Machine-learning estimates, not calculations

* P63/mmc ZrNi3(10-10) on Immm Ti3B4(001): ML-r2SCAN+rVV10 ideal work of separation 4.2 J/m2